compound & symmetry & system & method & remark & result \\
\hline
cubic NiMnSb (110)/orthorhombic GaO2H (100) stack & - & - & ML-r2SCAN+rVV10 with HSE06 band edges & this method failed a lab check & electron barrier 1.00 eV \\
Ca2CoSbO6 & P21/c & (100) surface, from the bulk band edges & ML-r2SCAN+U & - & ionization energy 6.62 eV \\
Sc2O3 & C2/m & Fe on Sc's site, in the growth that favours it most & ML-r2SCAN with HSE06 band edges & further charges may be stable & formation energy with Fermi level in mid gap 0.59 eV \\
a-SiO2/a-HfO2 interface with B–Gd oxide interlayer (cation ratio 75:25) & - & - & ML-DFT-r2SCAN & a learned potential made the glass; this method failed a lab check; the HfO2 is largely crystalline & threshold shift -0.263 V \\
TmBeB4 & Cmmm, #65 & - & ML-DFT-r2SCAN & - & formation energy -0.52 eV/atom \\
KCa3Gd(PO4)3F & P-3, #147 & - & ML-DFT-HSE06 & - & predicted band gap 7.04 eV \\
CaMgPt4 & F-43m, #216 & - & ML-DFT-r2SCAN & - & plasma frequency 4.89 eV \\
Sc2Zn2IrOs & P4/nbm, #125 & - & ML-DFT-r2SCAN & - & plasma frequency 4.01 eV \\
a-Si-B-O-N (cation ratio Si:B = 83:17, N/(N+O) = 0.33) & - & - & ML-r2SCAN with HSE06's shift & a learned potential made the glass; this method failed a lab check & predicted Tauc gap 5.41 eV \\
cubic Ar (100) grown on cubic K2Pt (111) & - & - & ML-r2SCAN+rVV10 & this method failed a lab check & work of separation 0.12 J/m² \\
a-Zn–Ge–As–Se (11 at.% Zn, 23 at.% Ge, 12 at.% As and 54 at.% Se) & - & - & ML-r2SCAN+rVV10 & a learned potential made the glass & Young's modulus 24.3 GPa \\
V6IrGa & Pm-3, #200 & - & ML-DFT-PBEsol & - & phonon-limited resistivity at 300 K 57 μΩ cm \\
Mg3ZrO5 & Pca2_1, #29 & - & ML-DFT-r2SCAN & - & mean electron effective mass 1.05 m_e \\
BaGe/InAlP2 (001) stack & - & - & ML-r2SCAN with HSE06 band edges & this method failed a lab check & electron barrier 0.95 eV \\
AgRuCl7 & P21/c & neutral Ru vacancy, Ru-rich & ML-r2SCAN+rVV10 & - & formation energy 5.24 eV \\
Zn2Cd7Te3Se6 & P21 & - & ML-r2SCAN+rVV10 & - & formation energy -0.66 eV/atom \\
amorphous Si44Sc33Al23 oxynitride with 25% N & - & - & an ML model of a learned potential & - & density 3.06 g/cm³ \\
amorphous Sc59Ba28Zr13 oxide & - & - & ML-r2SCAN+rVV10 & a learned potential made the glass & Young's modulus 88 GPa \\
β-Al0.75Ga1.25O3/β-Al1.25Ga0.75O3 on β-Al1.25In0.25Ga0.5O3(−201) & - & - & an ML model of a dielectric-dependent hybrid+SOC & this method failed a lab check & electron barrier from the first layer into the second 0.46 eV \\
TlAcW2O8 & I-4, #82 & neutral Tl vacancy, Tl-rich limit & ML-DFT-r2SCAN & - & formation energy 2.06 eV \\
amorphous SiO2/HfO2 with an oxide layer of 50% Tc and 50% Ti & - & - & ML-DFT-r2SCAN & a learned potential made the glass; this method failed a lab check; the HfO2 is largely crystalline & threshold shift -0.215 V \\
monolayer SnS2 in contact with Rh (111) & - & - & ML-r2SCAN+rVV10 with HSE06 band edges & this method failed a lab check & electron barrier 0.43 eV \\
Sc2Si2O7(010) & P2_1/m, #11 & from the bulk band edges & ML-DFT-HSE06 & - & ionization energy 7.75 eV \\
a-Ge–Si–Te–S (10 at.% Ge, 44 at.% Si, 34 at.% Te and 12 at.% S) & - & - & ML-DFT-r2SCAN & a learned potential made the glass & static dielectric constant 12.6 \\